# ML estimates for real and hypothetical materials (not simulated directly)

We ran ML-r²SCAN+rVV10 on C2/c ZnSiO3(100) on P212121 BeO2H2(001) and found that its interface dipole Δ is -0.26 eV. When Fm-3m KCl(100) with a P63mc CdS(11-20) overlayer is calculated with ML-r²SCAN+rVV10, the interface dipole Δ is 1.34 eV. When P63mc GaN(11-20) with a Pm-3m RbCaF3(100) overlayer is calculated with ML-r²SCAN+rVV10, the interface dipole Δ is -2.43 eV. We ran ML-r²SCAN+rVV10 on F-43m GaAs(110) with an Aea2 Si2CN4(100) overlayer and found that its interface dipole Δ is 0.74 eV. We ran ML-r²SCAN+rVV10 on P-3m1 Er2O2Se(0001) with a Fm-3m CaO(100) overlayer and found that its interface dipole Δ is -1.48 eV. We ran ML-r²SCAN+rVV10 on F-43m SiC(110) with a F-43m BAs(110) overlayer and found that its interface dipole Δ is 0.12 eV. When Pnnm FeSe2(101) on P63/mmc WS2(0001) is calculated with ML-r²SCAN+rVV10, the interface dipole Δ is 0.02 eV. We ran ML-r²SCAN+rVV10 on Pnnm CaCl2(010) on R-3m CsICl2(0001), fit 4 and found that its interface dipole Δ is 1.16 eV. We ran ML-r²SCAN+rVV10 on Pm-3m LaPd3(100) on Cmcm SnSe(010) and found that its interface dipole Δ is 0.49 eV. When R-3m MgAl2Se4(0001) with a Fd-3m Ti2C(111) overlayer, fit 2 is calculated with ML-r²SCAN+rVV10, the interface dipole Δ is 1.06 eV. We ran ML-r²SCAN+rVV10 on R-3c IrF3(01-12) with a Pm-3n Nb3Pt(111) overlayer and found that its interface dipole Δ is -3.36 eV. We ran ML-r²SCAN+rVV10 on Pbam Bi2Al4O9(001) with a P6/mmm LaGa2(10-12) overlayer and found that its interface dipole Δ is 0.23 eV. We ran ML-r²SCAN+rVV10 on P63/mmc InGaO3(0001) on F-43m CdSe(110) and found that its interface dipole Δ is -0.20 eV. When C2/m AlWO4(20-1) with a Pnma SnS(100) overlayer is calculated with ML-r²SCAN+rVV10, the interface dipole Δ is -1.08 eV. We ran ML-r²SCAN+rVV10 on P42/nmc ZrO2(100) with a P31c Ge3N4(10-10) overlayer and found that its interface dipole Δ is 1.37 eV. We ran ML-r²SCAN+rVV10 on Fm-3m MgSe(100) on Fm-3m LiI(100) and found that its interface dipole Δ is -0.01 eV.